ML estimates (not simulated directly).

formula  symmetry  functional  V-number
CoSbO2Br  P1  ML-r2SCAN+U+rVV10 shifted to the HSE06 gap  18.5